interface between a-Al0.5Mg0.5O0.91N0.23 and 4H-SiC / ML-r2SCAN with hybrid band edges (remark: a learned potential made the glass; this method failed a lab check) / electron tunneling barrier: 0.17 eV
In30CdZnO48 (I4/mmm, tetragonal) / ML-r²SCAN / heat of formation: -1.75 eV/atom